We used a machine-learned model to estimate what the named method would give for every value below; these are not calculations or measurements. Some random noise has been added.

Estimated segregation energy for interstitial Ni at the buried interface of Ru-covered Si(110) (remark: an idealized interface) (ML-DFT (r2SCAN)): -1.40 eV.
The ML-DFT (r2SCAN) functional places the minimum segregation energy (interface minus semiconductor interior, at the most favourable site) for an extra Fe atom between lattice sites at the junction of AuCu (relaxed from COD 9004223) and Ge(110) (remark: an idealized interface) at about -2.25 eV.
According to ML-DFT (r2SCAN), the segregation energy (negative when the best interface site is more stable than a site inside the semiconductor) for Se at a site normally held by Si at the interface that Si(001) forms with Zr6FeAl2 (relaxed from COD 8104156) (remark: an idealized interface) equals -3.6 eV.
The segregation energy (final minus initial energy as the dopant leaves the semiconductor interior for the best interface site) for the ZrSi2/Ge(110) interface with an extra Ni atom between lattice sites (remark: an idealized interface), according to ML-DFT (r2SCAN), is about -2.6 eV.
For interstitial Ni at the interface of Si(001) with an overlayer of TaGe2 (remark: an idealized interface), the segregation energy per atom (most stable interface position minus a position inside the semiconductor) expected from ML-DFT (r2SCAN) is about -1.67 eV.
With exchange and correlation described by ML-DFT (r2SCAN), the segregation energy (energy change on moving the dopant from inside the semiconductor to its most stable interface site) for one Ag atom in an interstitial position placed at the Ta2Si-on-SiGe(001) interface (remark: an idealized interface) is -2.1 eV.
Based on ML-DFT (r2SCAN), the interfacial segregation energy for Sc at an interstitial site at the interface that Si(110) forms with IrO2 (remark: an idealized interface) is estimated at -3.7 eV.
ML-DFT (r2SCAN) predicts the segregation energy for interstitial Na at the Lu/Si(001) interface (remark: an idealized interface) to be -1.7 eV.
